Neural-network predictions for possibly hypothetical materials (not first-principles results):

Mg2ZnO3 in #36 | ML-r²SCAN | elastic tensor component C66 42.3 GPa
V5W4Ru in #123 | ML-r²SCAN | elastic tensor component C66 77.9 GPa
Ni2CrV3(AsO4)6 in #1 | ML-r2SCAN+U | elastic tensor component C66 56.0 GPa
Al7Sb4Te4Se2 in #6 | ML-r2SCAN+rVV10 | elastic tensor component C66 17.2 GPa
Ti2Mn5Sn3S20 in P2/m | ML-r2SCAN+rVV10 | elastic tensor component C66 43.5 GPa
LaSnO4Br in #7 | ML-r²SCAN | elastic tensor component C66 35.5 GPa
PrPdRe in #14 | ML-r²SCAN | elastic tensor component C66 36.3 GPa
CaNi in #63 | ML-r²SCAN | elastic tensor component C66 23.6 GPa
Cu2B2TeS3 in #5 | ML-r²SCAN | elastic tensor component C66 67.8 GPa
Pd8Al2Se in #123 | ML-r²SCAN | elastic tensor component C66 80.6 GPa
Ba2IrO4 in P4/mmm | ML-r²SCAN | elastic tensor component C66 38.9 GPa
Cu5HfAg4 in #123 | ML-r²SCAN | elastic tensor component C66 52.7 GPa